These notes report only estimates from a machine-learned model of what the named methods would give, not calculations or measurements. Some random noise has been added.

The best-site segregation energy (interface minus semiconductor interior) obtained with ML-estimated DFT (r2SCAN) for Te at a site normally held by Ge at the buried interface of ZrSi₂ (C49)-covered Ge(110) (remark: an idealized interface) is -2.93 eV.
What does ML-estimated DFT (r2SCAN) give for the dopant segregation energy (positive if the dopant prefers the semiconductor interior to every interface site) of one Al atom in place of a host Ge atom at the Nb₃Ge/Ge(111) interface (remark: an idealized interface)? -0.7 eV.
Based on ML-estimated DFT (r2SCAN), the bulk-to-interface segregation energy for the Pt_i defect where Rh meets Ge(100) (remark: an idealized interface) is estimated at -1.53 eV.
ML-estimated DFT (r2SCAN) | a single Pd interstitial at the Si(110) face beneath a layer of GdSi (remark: an idealized interface) | bulk-to-interface transfer energy (dopant energy at the best interface site minus that in the semiconductor) | about -2.3 eV
For an extra Nb atom between lattice sites in the interfacial region of TaB₂/SiGe(110) (remark: an idealized interface), we find the ML-estimated DFT (r2SCAN) interfacial dopant segregation energy to be -2.3 eV.
As for the Ru/Ge(110) heterointerface hosting In occupying one Ge site (remark: an idealized interface), the segregation energy per atom (most stable interface position minus a position inside the semiconductor) with ML-estimated DFT (r2SCAN) comes out at -1.2 eV.
The value we adopt for the ML-estimated DFT (r2SCAN) interface segregation energy of a substitutional Ga atom at the HfGe₂ (C49)/Si(110) interface (remark: an idealized interface) is -0.97 eV.
Entry for the Zr interstitial in the interfacial region of ScSn₂/Si(110) (remark: an idealized interface): ML-estimated DFT (r2SCAN) dopant segregation energy = about -1.7 eV.
In ML-estimated DFT (r2SCAN), the interfacial segregation energy (energy at the preferred interface site, taking the semiconductor interior as zero) associated with the N-on-Si substitution in the interfacial region of Hf₅Ge₃ (Mn5Si3 type)/Si(111) (remark: an idealized interface) is -3.8 eV.
What does ML-estimated DFT (r2SCAN) give for the dopant segregation energy (best interface site relative to the semiconductor interior, negative if the interface is preferred) of an interface between Hf₅Ge₃ and Si(110) containing one Ti atom in an interstitial position (remark: an idealized interface)? -2.4 eV.
In the case of substitutional C on the Ge site at the boundary between Ge(100) and a film of V₃Si (remark: an idealized interface), the segregation energy per dopant atom from ML-estimated DFT (r2SCAN) is -2.2 eV.
System: interstitial Mo at the buried interface of Y₃Si₅-covered SiGe(100) (remark: an idealized interface); functional: ML-estimated DFT (r2SCAN); energy of segregation (dopant at the optimal interface site minus dopant in the semiconductor): -1.6 eV.
With the ML-estimated DFT (r2SCAN) functional, the solute segregation energy (energy with the dopant at its preferred interface site less that with it in the semiconductor) for a single As atom replacing Si at the interface of PdSi (MnP type) on SiGe(110) (remark: an idealized interface) works out to about -0.8 eV.
For substitutional C where NiP₃ meets Si(110) (remark: an idealized interface), the ML-estimated DFT (r2SCAN) segregation energy (best interface site versus semiconductor bulk, negative values favour pile-up) is -0.2 eV.
Q: What is the ML-estimated DFT (r2SCAN) interface segregation energy (lowest-energy interface site minus semiconductor bulk site) for interstitial Cl at the plane of contact between BaGe (relaxed from COD 2311050) and Si(100) (remark: an idealized interface)? A: -6.28 eV.
Estimated minimum segregation energy (interface minus semiconductor interior, at the most favourable site) for the Ir/Si(100) heterointerface hosting an extra Sc atom between lattice sites (remark: an idealized interface) (ML-estimated DFT (r2SCAN)): -3.5 eV.
For interstitial Cr at the interface between NbAl₃ and Si(111) (remark: an idealized interface), the ML-estimated DFT (r2SCAN) bulk-to-interface transfer energy (dopant energy at the best interface site minus that in the semiconductor) is about -2.0 eV.
For an extra Al atom between lattice sites at the interface of Si(110) with an overlayer of Sb (arsenic type) (remark: an idealized interface), the dopant segregation energy (best interface site relative to the semiconductor interior, negative if the interface is preferred) at the ML-estimated DFT (r2SCAN) level of theory is -2.5 eV.
